ML estimates for materials that may not exist (not first-principles results)

According to ML-r2SCAN+rVV10, a neutral vacancy on the P sublattice in ordered AlP0.5As0.5 (I-42d, tetragonal) (at the P-rich extreme) has a defect formation enthalpy ΔH_f of 4.7 eV.